Values estimated by a neural network for known or invented materials:

ML-r²SCAN+rVV10 with HSE06 band edges run on 1L GeSe/TiTe2 interface (remark: this method failed a lab check) finished: ΦBn = 1.6 eV
ML-r²SCAN+rVV10 run on 1L MoTe2/TaS2 interface finished: unrelaxed work of adhesion = 0.4 J m⁻²
ML-r2SCAN run on Si0.49Zn0.21Ti0.19Al0.11O1.73 glass (remark: a learned potential made the glass) finished: εs = 8
ML-HSE06 run on K2InGaSn4 (P2_1) finished: predicted energy gap = 0.7 eV